Approximate values from a learned model for possibly hypothetical materials (not simulated directly):

With ML-r2SCAN meta-GGA, we obtain for amorphous Ge24P76 (remark: a learned potential made the glass) a static dielectric constant of 12.
With ML-r2SCAN meta-GGA, we obtain for amorphous Bi0.77Ba0.23O1.385 (remark: a learned potential made the glass) a static dielectric constant of 19.
With ML-r2SCAN meta-GGA, we obtain for amorphous Hf74Ga26 oxide (remark: a learned potential made the glass) a static dielectric constant of 17.
With ML-r2SCAN meta-GGA, we obtain for amorphous Ta0.63Zr0.37O2.315 (remark: a learned potential made the glass) a static dielectric constant of 20.